Estimated by a model fitted to DFT

| Formula | Functional | Remark | Work of separation [J/m²] |
|---|---|---|---|
| film of NbC (100) on Ba4Ta2O9 (10-10) | ML-r2SCAN+rVV10 | this method failed a lab check: work of separation | 0.5 |
| Pnma SrRuO3(100) on Fm-3m HoS(100) | ML-r2SCAN+rVV10 | - | 2.47 |
| Pm-3n V3Si(111) on R-3m Bi2Te2S(0001) | ML-r2SCAN+rVV10 | this method failed a lab check: work of separation | 2.34 |
| Fm-3m Co2MnSn(110) on R-3m Cs2O(10-14) | ML-r2SCAN+rVV10 | this method failed a lab check: work of separation | 0.93 |